Estimates, from a fitted model

compound | ML-estimated lattice thermal conductivity κ_L [W/(m K)]
Pbcm BaMnSb$_{3}$ 1.32
Pt$_{7}$Se$_{2}$ 2.44
SmGe0.8Sn0.16Bi1.84 1.00
P-3m1 Ce7Si4In 2.28
SbPOSe2 1.00
Ca$_{2}$TmZn$_{4}$Sb$_{5}$ 1.65
CuIn0.88Al0.12Te2 3.75
Ag$_{0.001}$Cu$_{0.009}$Ga$_{2}$Te$_{3}$ 1.74
Co$_{5}$Ge$_{3}$ 3.14
Cu$_{3}$P$_{7}$Sn 3.94
RuSb$_{2}$S 4.69
Cs$_{2}$MgTe$_{4}$Si 0.54
GeSbS$_{3}$ 1.59
YbAgSb$_{2}$ 1.86
Cu2Ga2GeTe3 3.86
Sr3BiAs 1.07
PrGa$_{2}$Cu$_{9}$ 2.18
Yb$_{8}$Ge$_{3}$As$_{5}$ 2.57
CdTi(RuSb)$_{2}$ 2.54
LiSb$_{6}$Ir 2.00
Ru0.43Ba0.57As2 2.46
TlK$_{2}$Te$_{2}$ 0.472
Eu$_{5}$Al$_{2}$Sb$_{6}$ 1.15
Na$_{1.98}$Rb$_{0.02}$B$_{2}$Se$_{7}$ 1.04
I4/mcm DySe 14.8
Co$_{8.08}$Ni$_{0.92}$S$_{8}$ 11.7
Fe$_{1.86}$Mn$_{1.14}$Si 18.1
LaWB4 18.1
Im$\bar{3}$ Gd$_{0.9}$Ni$_{4}$Sb$_{11.9}$As$_{0.1}$ 1.89
I$\bar{4}$3d La$_{0.9}$Ca$_{3.1}$Bi$_{3}$ 1.27
Sb2TeI 0.76
AlPdPt$_{3}$ 3.14